- ZrSi on GaN(10-10): ML-r²SCAN with HSE06 band edges (remark: this method failed a lab check) E_c − E_F at the interface 0.8 eV